FeCo2Ga deposited on Si (001), with In segregated at the interface | ML-r²SCAN | interface energy 1.67 J/m²
Sc5Si3 deposited on c-BN (001) | ML-r²SCAN | interface energy 2.57 J/m²